Surrogate-model predictions

With surrogate r2SCAN+rVV10, we obtain for LaZn(100) on BaF₂(111) (remark: this method failed a lab check: work of separation) a work of separation of 0.8 J/m2.
Calculations on Pm-3m Fe4N(100) on F-43m ZnTe(100) with surrogate r2SCAN+rVV10 (remark: this method failed a lab check: work of separation) yield a work of separation of 2 J/m2.
With surrogate r2SCAN+rVV10, we obtain for P6/mmm SrAg5(0001) on P4/mmm BaNb4O6(001) a work of separation of 1.3 J/m2.
With surrogate r2SCAN+rVV10, we obtain for MoGe₂(001) on Cu(110) a work of separation of 3 J/m2.